ML estimates (not calculations).

Task: estimate the ML-r²SCAN result for the interface between Ag3Sn and 6H-SiC (0001).
Answer: interface energy 1.80 J/m²

Task: estimate the ML-r2SCAN+rVV10 with HSE06 band edges result for 1L-Bi2Te3 in contact with rhodium (110) (remark: this method failed a lab check).
Answer: electron barrier -0.48 eV

Task: estimate the ML-r2SCAN+rVV10 with HSE06 band edges result for O_S in monoclinic Bi2AsS2 (C2/m, No. 12) (at the allowed chemical potentials that minimize its formation energy) (remark: further charges may be stable).
Answer: formation energy with Fermi level in mid gap 0.61 eV

Task: estimate the ML-r2SCAN+rVV10 with HSE06 band edges result for N_S in rhombohedral KTbS2 (R-3m, No. 166) (at the allowed chemical potentials that minimize its formation energy) (remark: further charges may be stable).
Answer: formation energy with Fermi level in mid gap 1.48 eV

Task: estimate the ML-r2SCAN+rVV10 result for nickel (001)/scandium disilicate (110) (remark: this method failed a lab check).
Answer: work of separation 1.25 J/m²

Q: What does ML-r²SCAN give for a crystalline TaSc gate on a-HfO2, interfacial oxygen 7 nm⁻² (remark: a learned potential made the glass)?
A: The unrelaxed work of separation is 3.39 J/m².

Task: estimate the ML model of a dielectric-dependent hybrid with spin–orbit coupling result for β-Al1.25Ga0.75O3/β-Al0.5Ga1.5O3 on β-Al0.25Ga1.75O3(−201) (remark: this method failed a lab check).
Answer: hole barrier from the first layer into the second -0.24 eV

Q: What does an ML model of the study of a defect (r2SCAN+rVV10, against HSE06's band edges) give for Pb_i in orthorhombic SiSbAs (Pbam, No. 55) (remark: further charges may be stable)?
A: The defect's formation energy in mid-gap, under the growth that favours it is 2.10 eV.